Estimates from a network trained on simulations for possibly hypothetical materials (not simulated directly).

cesium nickel platinum oxide CsNiPt2O8 (#189) by ML-r2SCAN+U -> magnetisation 0.08 T
K3CoTe6Pt2Se24 (#2) by ML-r2SCAN shifted to the HSE06 gap -> onset of direct absorption at 1 per μm 1.3 eV
Ti8Be2O3Pt3 (#164) by ML-r²SCAN -> volume 12 Å³/atom
YTiBe4B4Ir2 (#55) by ML-r²SCAN -> cohesive energy 5.9 eV/atom
Ti8PdSi2Sb4 (#121) by ML-r²SCAN -> permittivity at 633 nm (ε1) 1
hafnium zirconium scandium nitride Hf3Zr3Sc4N4 (#156) by ML-r²SCAN -> states at Fermi level 0.56 per eV per atom
Ti4VN2 (Cmcm) by ML-r²SCAN -> hydrostatic bulk modulus 201 GPa
La4RhP2S (#10) by ML-r2SCAN+rVV10 -> interband ε2 (2 eV) 9